Task: estimate the ML-DFT-HSE06 result for Ni_Zn in ZnF2 (P4_2/mnm) (remark: further charges may be stable).
Answer: E(+1/0) - E_VBM 1.1 eV

Task: estimate the ML-r2SCAN with HSE06 band edges result for S on Cd's site in CdZn2S3 (Cc) (remark: further charges may be stable).
Answer: E(+1/0) - E_VBM 0.8 eV